Approximate values from a learned model for materials that may not exist:

Calculations on LiSr3RuIrO9(10-10) surface (space group #186) with ML-r2SCAN yield an ionization energy of 4.2 eV.